Surrogate-model predictions

Compound  Symmetry  System  Functional  Remark  Result
zinc-blende ZnS  F4̄3m  interstitial Si (Siᵢ) diffusion, +2 charge state  surrogate DFT-r2SCAN  -  migration barrier 0.89 eV
m-hafnium dioxide  -  defect pair of a Co interstitial defect and a S atom occupying an O lattice site (Coᵢ–S_O)  estimated DFT-HSE06  shallow levels aren't counted  E(+1/0) - E_VBM 4.07 eV
ordered Hf₀.₅Zr₀.₅O₂  Pc  defect pair of a N atom occupying an O lattice site and a Mg atom occupying a Zr lattice site (N_O–Mg_Zr), ordered alloy structure  estimated DFT-HSE06  shallow levels aren't counted  E(0/−1) - E_VBM 2.45 eV
monoclinic zirconium oxide  P2₁/c  interstitial B (Bᵢ) diffusion, +1 charge state  ML-DFT-HSE06  -  migration barrier 1.32 eV
bixbyite In2O3  Ia-3  Ca on In's site next to Nb on In's site  ML-estimated DFT-HSE06  shallow levels aren't counted  E(+2/+1) - E_VBM 0.04 eV
SiC  P63mc  N migration by the interstitial mechanism, 4H, charge +3  ML-estimated DFT-HSE06  -  migration barrier 1.68 eV
ZnTe  F-43m  He migration by the interstitial mechanism, zinc-blende, charge 0  surrogate DFT-r2SCAN  -  migration barrier 0.67 eV
Al2O3  R-3c  Sn migration by the interstitial mechanism, corundum, charge +2  estimated DFT-HSE06  -  migration barrier 2.6 eV
Y3Al5O12  Ia-3d  Cl migration by the vacancy mechanism, garnet, on O's site, paired with a vacancy of O, charge +3  surrogate DFT-r2SCAN  -  migration barrier 1.91 eV
rhombohedral lanthanum aluminum oxide  R3̄c  interstitial Ta (Taᵢ) diffusion, +2 charge state  ML-DFT-r2SCAN  -  migration barrier 1.86 eV
tetragonal stannous oxide  -  defect pair of a La atom occupying a Sn lattice site and a Ga atom occupying a Sn lattice site (La_Sn–Ga_Sn)  estimated DFT-HSE06  -  binding energy (> 0 is attractive) for Ga_Sn⁻¹ + La_Sn⁻¹ -> (Ga_Sn–La_Sn)⁻² 0.03 eV
fluorite calcium fluoride  -  defect pair of a Si atom occupying a Ca lattice site and a Na atom occupying a Ca lattice site (Si_Ca–Na_Ca)  ML-estimated DFT-HSE06  shallow levels aren't counted  E(+1/−1) - E_VBM 6.88 eV
indium(III) phosphide  -  defect pair of P on the In site and a Ga atom occupying an In lattice site (P_In–Ga_In)  estimated DFT-HSE06  shallow levels aren't counted  E_CBM - E(+1/0) 0.31 eV
anatase TiO2  I41/amd  vacancy of O next to interstitial vanadium (V, which isn't a vacancy)  estimated DFT-HSE06  -  binding energy (> 0 is attractive) for V_O⁺² + vanadiumᵢ⁺³ -> (V_O–vanadiumᵢ)⁺⁵ -0.3 eV
hexagonal boron nitride  -  defect pair of a Cd atom occupying a B lattice site and a C atom occupying a N lattice site (Cd_B–C_N)  ML-DFT-HSE06  -  binding energy (> 0 is attractive) for C_N⁰ + Cd_B⁺¹ -> (C_N–Cd_B)⁺¹ 1.59 eV
gallium antimonide  -  defect pair of an In atom occupying a Ga lattice site and a Be atom occupying a Ga lattice site (In_Ga–Be_Ga)  ML-DFT-HSE06  -  binding energy (> 0 is attractive) for neutral defects 0.02 eV
germanium  -  defect pair of a Co interstitial defect and a Ge vacancy (Coᵢ–V_Ge)  ML-estimated DFT-HSE06  -  binding energy (> 0 is attractive) for V_Ge⁻¹ + Coᵢ⁺¹ -> (V_Ge–Coᵢ)⁰ 1.26 eV
cadmium telluride  -  migration of the Ti_Cd–V_Cd pair, -3 charge state  surrogate DFT-r2SCAN  -  migration barrier 1.27 eV
silicon  -  defect pair of a Na interstitial defect and a P substitutional (Naᵢ–P_Si)  surrogate DFT-HSE06  shallow levels aren't counted  E(+2/0) - E_VBM 0.84 eV
zinc-blende GaAs  F-43m  Al on Ga's site next to Te on As's site  surrogate DFT-HSE06  -  binding energy (> 0 is attractive) for Al_Ga⁰ + Te_As⁺¹ -> (Al_Ga–Te_As)⁺¹ -0.01 eV
alpha-quartz SiO2  P3221  Mg on Si's site next to interstitial Be  estimated DFT-HSE06  -  binding energy (> 0 is attractive) for Mg_Si⁻¹ + Beᵢ⁺² -> (Mg_Si–Beᵢ)⁺¹ 3.82 eV
monoclinic gallia  -  defect pair of a Si atom occupying an O lattice site and a Be atom occupying a Ga lattice site (Si_O–Be_Ga)  ML-DFT-HSE06  shallow levels aren't counted  E(+5/+3) - E_VBM 1.57 eV
zinc-blende GaP  F-43m  N on P's site next to Zr on Ga's site  ML-estimated DFT-HSE06  shallow levels aren't counted  E(+1/0) - E_VBM 1.65 eV
magnesia  -  defect pair of a Ti atom occupying a Mg lattice site and a Fe atom occupying a Mg lattice site (Ti_Mg–Fe_Mg)  ML-DFT-HSE06  shallow levels aren't counted  E(+2/+1) - E_VBM 3.09 eV
2H-tungsten diselenide  P6₃/mmc  defect pair of a Mo atom occupying a W lattice site and a Ga atom occupying a Se lattice site (Mo_W–Ga_Se)  ML-DFT-HSE06  -  binding energy (> 0 is attractive) for Ga_Se⁰ + Mo_W⁰ -> (Ga_Se–Mo_W)⁰ 0.11 eV
zinc(II) oxide  -  defect pair of interstitial Zn and an In atom occupying a Zn lattice site (Znᵢ–In_Zn)  ML-predicted DFT-HSE06  shallow levels aren't counted  E(+3/+1) - E_VBM 2.22 eV
wurtzite beryllia  P6₃mc  migration of the Ta_Be–V_Be pair, -2 charge state  ML-predicted DFT-r2SCAN  -  migration barrier 2.45 eV
CuAu-I ordered InGaAs2  P-4m2  W on Ga's site next to a vacancy of In, an ordered alloy  ML-predicted DFT-HSE06  -  binding energy (> 0 is attractive) for W_Ga⁺¹ + V_In⁻¹ -> (W_Ga–V_In)⁰ 0.91 eV
2H-tungsten disulphide  -  defect pair of a Cu interstitial defect and a Ta atom occupying a W lattice site (Cuᵢ–Ta_W)  estimated DFT-HSE06  -  binding energy (> 0 is attractive) for neutral defects 1.89 eV
beta-silicon nitride  -  defect pair of a Be interstitial defect and a C atom occupying a N lattice site (Beᵢ–C_N)  surrogate DFT-HSE06  shallow levels aren't counted  E(+1/−1) - E_VBM 4.4 eV
aluminum nitride  -  defect pair of interstitial N and a C atom occupying a N lattice site (Nᵢ–C_N)  surrogate DFT-HSE06  -  binding energy (> 0 is attractive) for C_N⁰ + Nᵢ⁺¹ -> (C_N–Nᵢ)⁺¹ 2.27 eV
rutile stannic oxide  P4₂/mnm  defect pair of a S atom occupying an O lattice site and a Cl atom occupying an O lattice site (S_O–Cl_O)  ML-predicted DFT-HSE06  -  binding energy (> 0 is attractive) for neutral defects 0.24 eV